# Predictions of a model fitted to DFT for materials that may not exist (not first-principles results)

We ran ML-DD-r2SCANH with spin-orbit coupling on TiYCl3 [P-3, trigonal] and found that its minimum direct energy gap less the fundamental gap with the dielectric-dependent hybrid DD-r²SCANH is 0.055 eV.

When YAg(110) deposited on Tc(0001) is calculated with ML-r2SCAN+rVV10, the work function of YAg minus that of Tc is -1.34 eV.

When Mn2SnTlO6 [Pmc2_1, orthorhombic] is calculated with ML-r2SCAN+U, the logarithmic derivative of the magnetic moment with respect to volume is 0.24.

When Cu2Ru2Y [I4/mmm, tetragonal] is calculated with ML-r²SCAN, the resistivity scaling figure of merit ρλ for the best axis is 11.0 ×10⁻¹⁶ Ω m².

We ran ML-r²SCAN on Cr4AlNiTe8 [P4mm, tetragonal] and found that its real permittivity ε′ at 633 nm is 9.1.

We ran ML-r2SCAN+U and HSE06 on Hf11PO24 [P1] and found that its magnitude of the hydrostatic piezoelectric coefficient d_h is 3.36 pC/N.

We ran ML-r²SCAN on RuSrP2 [P2_1/m, monoclinic] and found that its ε″ (interband, 5 eV) is 7.97.

When Ni4MgO8 [R-3m, rhombohedral] is calculated with ML-r2SCAN+U, the dE_g/dP is -24 meV/GPa.

When RhBF4 [P2_1/c, monoclinic] is calculated with ML-r²SCAN, the maximum ω_LO(Γ) is 1236 cm-1.

We ran ML-r²SCAN on Au3Cu4Fe [P4/mmm, tetragonal] and found that its ε″ (interband, 1 eV) is 43.5.

When Sc2O2Te [I4/mmm, tetragonal] is calculated with ML-r2SCAN+D4, the predicted minimum direct band gap is 1.69 eV.

We ran ML-r²SCAN on Sn2Cr12Sc3Hf [F222, orthorhombic] and found that its Pugh's ductility index (B/G) is 1.31.

When Cu on Mg's site in MgCN2 [R-3m] is calculated with ML-HSE (remark: further charges may be stable), the (+1/0) CTL below the CBM is 4.70 eV.

When GdOI [P4/nmm, tetragonal] is calculated with ML-r2SCAN+rVV10, the atomisation energy per atom is 5.90 eV/atom.

We ran ML-r²SCAN on TaWTi6 [Cmmm, orthorhombic] and found that its incompressibility K is 133 GPa.

When Sn3Sr3SeS2O3 [Pbcm, orthorhombic] is calculated with ML-r²SCAN, the average sound speed v_avg is 2.34 km/s.

We ran ML-r²SCAN on SnSrO2 [P2_1/c, monoclinic] and found that its Poisson coefficient is 0.263.

We ran ML-r²SCAN on the Mg7Ge9O24(01-1) surface [P1, triclinic] and found that its energy of filled surface states above the top of the valence band is 0.312 eV.

We ran ML-r2SCAN + SOC on Mg2O5S [C2/m, monoclinic] and found that its spin splitting of the valence band is 0.00 meV.

We ran ML-r²SCAN on SnZn3CsP4Se3S10 [Pnma, orthorhombic] and found that its E_g (r2SCAN, no SOC) is 1.28 eV.

We ran ML-r²SCAN on Ga3IrY [I-4m2, tetragonal] and found that its density of states at the Fermi level is 0.467 per eV per atom.

When Ni2B(112) (CuAl2 structure) covered by RuAl(110) is calculated with ML-r2SCAN+rVV10 (remark: this method failed a lab check), the equilibrium wetting angle θ_eq is 53 deg.

When BiIn2Se [R-3m, rhombohedral] is calculated with ML-r2SCAN+rVV10, the hyperbolic bandwidth is 0.000 eV.

When SrSnO3(001) deposited on CaMg2Sb2(10-11) is calculated with ML-r2SCAN+rVV10, the interface dipole potential step ΔV is 0.25 eV.

We ran ML-r²SCAN on MgAl [Cmcm] and found that its plasmonic quality factor −ε_1/ε_2 at 633 nm is 1.46.

When FeCsF4 [Pmma, orthorhombic] is calculated with ML-r2SCAN+U, the phonon free energy at 298 K is -5 meV/atom.

When Au9Fe3Ca [C2/m, monoclinic] is calculated with ML-r²SCAN, the spin polarization ratio at the Fermi level is -24 %.

We ran ML-HSE06 + SOC on the junction between Al0.5In0.5P and Ge on GaAs(001) and found that its predicted energy gap of In0.5Al0.5P is 2.19 eV.

We ran ML-r2SCAN+rVV10 on Mn4P3Se12S [P4/n] and found that its E_CB2 − E_CB1 is 0.03 eV.

We ran ML-r2SCAN+rVV10 on C12H18SrN8O10 [C2, monoclinic] and found that its average sound speed v_avg is 2.60 km/s.

We ran ML-r²SCAN on Ni11AuZr [C2/m, monoclinic] and found that its small-sphere absorption in water over the 400–700 nm range is 14.2 μm²/μm³.

When a neutral In vacancy in Zr2InC [P63/mmc] is calculated with ML-r²SCAN, the M_tot(with vacancy) − M_tot(pristine) is 0.004 μ_B.